Estimated by a model fitted to DFT

Task: estimate the ML-r2SCAN+rVV10 result for a film of Ba2BiSbO6(10-14) on lanthanum lutetium oxide (001).
Answer: work of separation 2.41 J/m²

Q: What does ML-r2SCAN+rVV10 give for Im-3m K(110) on Ibam Ba2ZnBi2(010) (remark: this method failed a lab check: work of separation)?
A: The work of separation is 0.38 J/m².